Ni$_{2}$Ge$_{2}$PtW$_{2}$ [P2$_{1}$/m] / ML-r²SCAN / Im ε$_{inter}$ at ħω = 2 eV: 24.2